ML-DFT (r2SCAN) gives Mg4OCl6 (space group P2_12_12_1) (remark: without LO-TO splitting) a highest optical phonon frequency at Γ of 554 cm-1.
ML-r²SCAN+rVV10 predicts that IrOF2 (space group Pca21) (remark: without LO-TO splitting) has a highest optical phonon frequency at Γ of 770 cm-1.
ML-hybrid DFT (HSE06) gives SrB2O4 (strontium metaborate) (space group Pbcn) (remark: without LO-TO splitting) a highest optical phonon frequency at Γ of 1595 cm-1.
ML-DFT (r2SCAN) gives LiTiNbO5 (space group I4/m) (remark: without LO-TO splitting) a highest optical phonon frequency at Γ of 909 cm-1.